Estimates, from a fitted model

For each compound: ML-estimated band gap [electron volts]; ML-estimated Debye temperature [K]; ML-estimated tensile modulus [GPa]
Bi2SiSeO4: 2.2 292 100
Na0.6Rb1.4LiLuI6: 4.0 116 16.4
CsI3Te: 1.4 105 15.1
Co(SnP)3: 0.48 352 127
C0.94N0.06: 1.8 949 214
Pr2Sn2S7: 1.5 290 79
HgS0.9Se0.1: 1.2 152 39.3
Ce2AgAsS5: 1.8 263 71
Sr2ZnNi2S2O2: 1.2 292 110
Li0.79Na0.21AsSe2: 1.4 208 35.3
BaSnO2.88S0.12: 3.1 490 223
CsHf0.16W1.84O6: 3.3 283 104
Ba2MnSi2Se0.1S5.9O: 3.5 265 52
Cl6K2NaV (Fm-3m): 2.6 228 27.4
K6Ta3.9Nb0.1S22: 2.1 191 25.6
Sb3S4: 1.7 207 36.3